Machine-learning estimates, not calculations

{"compound": "orthorhombic LaOS (201) with an orthorhombic barium germanate (001) overlayer", "method": "ML-predicted r²SCAN+rVV10", "work of separation [J/m²]": 0.7}
{"compound": "cubic magnesium aluminate (110) with a cubic Ca3BiN (100) overlayer", "method": "ML-predicted r²SCAN+rVV10", "work of separation [J/m²]": 1.45}
{"compound": "hexagonal LiPd (10-10) with an α-Al (111) overlayer", "method": "ML-predicted r²SCAN+rVV10", "work of separation [J/m²]": 3.35}
{"compound": "Ia-3 Mg3P2(110) on Fm-3m PbS(110)", "method": "ML-predicted r²SCAN+rVV10", "work of separation [J/m²]": 1.12}
{"compound": "nickel monoaluminide (110) in contact with aluminum phosphate (10−12)", "method": "ML-predicted r²SCAN+rVV10", "remark": "this method failed a lab check: a work of adhesion's change between two substrates", "work of separation [J/m²]": 0.73}
{"compound": "cubic barium zirconate (100) with a L-Mg2NF (001) overlayer", "method": "ML-predicted r²SCAN+rVV10", "work of separation [J/m²]": 2.73}
{"compound": "hcp osmium (0001) with a cubic YPt3 (110) overlayer", "method": "ML-predicted r²SCAN+rVV10", "work of separation [J/m²]": 4.49}
{"compound": "Pbcn W2C(010) on Fm-3m Ni(110)", "method": "ML-predicted r²SCAN+rVV10", "work of separation [J/m²]": 4.53}
{"compound": "tetragonal zinc germanium phosphide (100) with an orthorhombic Pd7Se4 (010) overlayer", "method": "ML-predicted r²SCAN+rVV10", "remark": "this method failed a lab check: work of separation", "work of separation [J/m²]": 1.74}
{"compound": "orthorhombic Si2CN4 (100) with a NaCl-type neodymium antimonide (100) overlayer", "method": "ML-predicted r²SCAN+rVV10", "remark": "this method failed a lab check: work of separation", "work of separation [J/m²]": 1.19}
{"compound": "orthorhombic iron diselenide (010) with a tetragonal Hf2Ge (112) overlayer", "method": "ML-predicted r²SCAN+rVV10", "remark": "this method failed a lab check: work of separation", "work of separation [J/m²]": 2.39}
{"compound": "cubic strontium oxide (100) with an α-CdP2 (100) overlayer", "method": "ML-predicted r²SCAN+rVV10", "work of separation [J/m²]": 0.74}
{"compound": "ferroelectric orthorhombic zirconia (100) with a δ-Ni2Si (100) overlayer", "method": "ML-predicted r²SCAN+rVV10", "remark": "this method failed a lab check: work of separation", "work of separation [J/m²]": 1.74}
{"compound": "hexagonal YGa2 (11-20) with a tetragonal Nb5Te4 (100) overlayer", "method": "ML-predicted r²SCAN+rVV10", "work of separation [J/m²]": 0.97}
{"compound": "layered antiperovskite Na4OI2 (001) with an orthorhombic barium titanate (100) overlayer", "method": "ML-predicted r²SCAN+rVV10", "work of separation [J/m²]": 0.37}
{"compound": "hexagonal potassium arsenide (10-10) with a tetragonal barium calcium tungstate (101) overlayer", "method": "ML-predicted r²SCAN+rVV10", "work of separation [J/m²]": 1}
{"compound": "P6/mmm TiB2(10-12) on P63/mmc Ti(0001)", "method": "ML-predicted r²SCAN+rVV10", "work of separation [J/m²]": 5.51}
{"compound": "cubic zinc sulfide (111)A with a hexagonal tungsten diboride (0001) overlayer", "method": "ML-predicted r²SCAN+rVV10", "remark": "this method failed a lab check: work of separation", "work of separation [J/m²]": 2.02}
{"compound": "cubic cadmium telluride (100) with a rutile iridium oxide (110) overlayer", "method": "ML-predicted r²SCAN+rVV10", "remark": "this method failed a lab check: work of separation", "work of separation [J/m²]": 1.34}
{"compound": "P63/mmc MnBi(10-10) on Cmcm NbB(111)", "method": "ML-predicted r²SCAN+rVV10", "work of separation [J/m²]": 2.18}
{"compound": "orthorhombic Pt2Ge3 (100) with a tetragonal molybdenum disilicide (110) overlayer", "method": "ML-predicted r²SCAN+rVV10", "work of separation [J/m²]": 3.05}
{"compound": "L21 Co2FeAl (111) with a hexagonal nickel antimonide (10-10) overlayer", "method": "ML-predicted r²SCAN+rVV10", "work of separation [J/m²]": 2.86}
{"compound": "Pm-3m YbIn(100) on I41/a CaMoO4(001)", "method": "ML-predicted r²SCAN+rVV10", "remark": "this method failed a lab check: work of separation", "work of separation [J/m²]": 1.63}
{"compound": "cerium (111) in contact with lead fluoride (110)", "method": "ML-predicted r²SCAN+rVV10", "remark": "this method failed a lab check: a work of adhesion's change between two substrates", "work of separation [J/m²]": 2.17}
{"compound": "Pm-3m TbMg(100) on Pnma MoO3(100)", "method": "ML-predicted r²SCAN+rVV10", "remark": "this method failed a lab check: work of separation", "work of separation [J/m²]": 5.35}
{"compound": "cubic scandium antimonide (100) with a MoSi2-type TaNi2 (112) overlayer", "method": "ML-predicted r²SCAN+rVV10", "work of separation [J/m²]": 2.44}
{"compound": "rhombohedral indium fluoride (0001) with an α2-Ti3Al (0001) overlayer", "method": "ML-predicted r²SCAN+rVV10", "remark": "this method failed a lab check: work of separation", "work of separation [J/m²]": 3.13}
{"compound": "Fd-3m LaRh2(110) on Fm-3m DyH2(110)", "method": "ML-predicted r²SCAN+rVV10", "work of separation [J/m²]": 2.46}
{"compound": "rhombohedral B13C2 (01-12) with a hexagonal SrPd5 (10-10) overlayer", "method": "ML-predicted r²SCAN+rVV10", "work of separation [J/m²]": 4.19}
{"compound": "hexagonal Ti2InN (0001) with an orthorhombic scandium monogermanide (111) overlayer", "method": "ML-predicted r²SCAN+rVV10", "work of separation [J/m²]": 3.4}
{"compound": "tetragonal strontium hydride chloride (001) with an orthorhombic Ir3Si4 (100) overlayer", "method": "ML-predicted r²SCAN+rVV10", "remark": "this method failed a lab check: work of separation", "work of separation [J/m²]": 0.32}
{"compound": "P42/mnm RuO2(101) on Pm-3m VRh3(111)", "method": "ML-predicted r²SCAN+rVV10", "work of separation [J/m²]": 3.4}